# Machine-learning estimates (not simulated directly)

Q: What does ML-r²SCAN+D3 give for melt-quenched amorphous germanium-arsenic-sulfur (32 at.% Ge, 29 at.% As and 39 at.% S) (remark: a learned potential made the glass)?
A: The estimated band gap excluding tail states is 1.57 eV.

Q: What does ML-r²SCAN+D3 give for amorphous Sb15Si10Se66S9 (remark: a learned potential made the glass)?
A: The estimated band gap excluding tail states is 1.46 eV.

Q: What does ML-hybrid DFT (HSE06) give for melt-quenched amorphous arsenic-antimony-selenium (7 at.% As, 13 at.% Sb and 80 at.% Se) (remark: a learned potential made the glass)?
A: The estimated band gap excluding tail states is 1.75 eV.

Task: estimate the ML-DFT (r2SCAN) result for melt-quenched amorphous Si19.8La11.5Y4.7O64 (remark: a learned potential made the glass).
Answer: estimated bandgap energy with band tails included 4.59 eV

Task: estimate the ML-hybrid DFT (HSE06) result for melt-quenched amorphous germanium-arsenic-antimony-sulfur (28 at.% Ge, 40 at.% As, 6 at.% Sb and 26 at.% S) (remark: a learned potential made the glass).
Answer: estimated band gap excluding tail states 1.70 eV

Task: estimate the ML-DFT (r2SCAN) result for melt-quenched amorphous Mg-doped SiO2 (14 cation % Mg) (remark: a learned potential made the glass).
Answer: estimated bandgap energy with band tails included 4.68 eV

Task: estimate the ML-DFT (r2SCAN) result for amorphous Sb64La36 oxynitride with 9% N (remark: a learned potential made the glass).
Answer: estimated bandgap energy with band tails included 2.65 eV

Q: What does ML-DFT (r2SCAN) give for melt-quenched amorphous Al15.9Y11.4Si10.6O62.1 (remark: a learned potential made the glass)?
A: The estimated bandgap energy with band tails included is 4.49 eV.

Task: estimate the ML-DFT (r2SCAN) result for melt-quenched amorphous Si26.8Al6.5Sc2.9O56.2N7.7 (remark: a learned potential made the glass).
Answer: estimated bandgap energy with band tails included 3.68 eV

Q: What does ML-r²SCAN+D3 give for amorphous Si13Ge21Te66 (remark: a learned potential made the glass)?
A: The estimated band gap excluding tail states is 1.03 eV.

Task: estimate the ML-hybrid DFT (HSE06) result for melt-quenched amorphous Si24.3La12.2Ti2.7O37.7N23.1 (remark: a learned potential made the glass).
Answer: estimated bandgap energy with band tails included 3.61 eV

Task: estimate the ML-r²SCAN+D3 result for melt-quenched amorphous yttrium-germanium-selenium (6 at.% Y, 23 at.% Ge and 71 at.% Se) (remark: a learned potential made the glass).
Answer: estimated band gap excluding tail states 1.78 eV

Q: What does ML-hybrid DFT (HSE06) give for melt-quenched amorphous germanium-silicon-tellurium (37 at.% Ge, 8 at.% Si and 55 at.% Te) (remark: a learned potential made the glass)?
A: The estimated band gap excluding tail states is 1.31 eV.

Q: What does ML-r²SCAN+D3 give for amorphous Cu15Ga18Se67 (remark: a learned potential made the glass)?
A: The estimated band gap excluding tail states is 1.29 eV.

Task: estimate the ML-hybrid DFT (HSE06) result for melt-quenched amorphous Si33.96La1.07Ta0.71O50.12N14.14 (remark: a learned potential made the glass).
Answer: estimated bandgap energy with band tails included 4.37 eV

Task: estimate the ML-hybrid DFT (HSE06) result for melt-quenched amorphous Si17.1La16.2Al7.3O39.2N20.2 (remark: a learned potential made the glass).
Answer: estimated bandgap energy with band tails included 4.08 eV

Q: What does ML-hybrid DFT (HSE06) give for melt-quenched amorphous Si16.5Y11.7Al8.4O63.3 (remark: a learned potential made the glass)?
A: The estimated bandgap energy with band tails included is 5.70 eV.

Q: What does ML-r²SCAN+D3 give for melt-quenched amorphous germanium-tellurium (16 at.% Ge and 84 at.% Te) (remark: a learned potential made the glass)?
A: The estimated band gap excluding tail states is 0.91 eV.

Q: What does ML-hybrid DFT (HSE06) give for amorphous Si68Sc32 oxynitride with 9% N (remark: a learned potential made the glass)?
A: The estimated bandgap energy with band tails included is 4.83 eV.

Task: estimate the ML-hybrid DFT (HSE06) result for amorphous La44Ta28Al28 oxide (remark: a learned potential made the glass).
Answer: estimated bandgap energy with band tails included 5.22 eV

Q: What does ML-DFT (r2SCAN) give for melt-quenched amorphous Al25.6Ga17.1O43.5N13.7 (remark: a learned potential made the glass)?
A: The estimated bandgap energy with band tails included is 2.81 eV.

Task: estimate the ML-hybrid DFT (HSE06) result for melt-quenched amorphous silicon-arsenic-tellurium-sulfur (20 at.% Si, 19 at.% As, 41 at.% Te and 20 at.% S) (remark: a learned potential made the glass).
Answer: estimated band gap excluding tail states 1.89 eV

Q: What does ML-r²SCAN+D3 give for melt-quenched amorphous gallium-germanium-sulfur (15 at.% Ga, 26 at.% Ge and 59 at.% S) (remark: a learned potential made the glass)?
A: The estimated band gap excluding tail states is 2.14 eV.

Q: What does ML-hybrid DFT (HSE06) give for melt-quenched amorphous arsenic-antimony-tellurium-selenium (35 at.% As, 15 at.% Sb, 13 at.% Te and 37 at.% Se) (remark: a learned potential made the glass)?
A: The estimated band gap excluding tail states is 1.75 eV.

Q: What does ML-hybrid DFT (HSE06) give for melt-quenched amorphous arsenic-phosphorus-tellurium (29 at.% As, 37 at.% P and 34 at.% Te) (remark: a learned potential made the glass)?
A: The estimated band gap excluding tail states is 1.39 eV.

Task: estimate the ML-hybrid DFT (HSE06) result for melt-quenched amorphous germanium-silicon-selenium-sulfur (17 at.% Ge, 10 at.% Si, 54 at.% Se and 19 at.% S) (remark: a learned potential made the glass).
Answer: estimated band gap excluding tail states 2.60 eV

Q: What does ML-hybrid DFT (HSE06) give for amorphous Sb58Y42 oxynitride with 10% N (remark: a learned potential made the glass)?
A: The estimated bandgap energy with band tails included is 3.41 eV.

Q: What does ML-DFT (r2SCAN) give for melt-quenched amorphous Mg28.4Sr11.2Si7O53.5 (remark: a learned potential made the glass)?
A: The estimated bandgap energy with band tails included is 3.64 eV.

Task: estimate the ML-hybrid DFT (HSE06) result for melt-quenched amorphous silicon-arsenic-antimony-tellurium (7 at.% Si, 4 at.% As, 9 at.% Sb and 80 at.% Te) (remark: a learned potential made the glass).
Answer: estimated band gap excluding tail states 1.23 eV

Q: What does ML-DFT (r2SCAN) give for melt-quenched amorphous Si21.1Al17.3O48.7N12.9 (remark: a learned potential made the glass)?
A: The estimated bandgap energy with band tails included is 3.72 eV.

Task: estimate the ML-DFT (r2SCAN) result for melt-quenched amorphous Y-doped SiO2 (12 cation % Y) (remark: a learned potential made the glass).
Answer: estimated bandgap energy with band tails included 4.96 eV

Task: estimate the ML-DFT (r2SCAN) result for melt-quenched amorphous Si20.2Al14Ta4.7O38N23.3 (remark: a learned potential made the glass).
Answer: estimated bandgap energy with band tails included 2.78 eV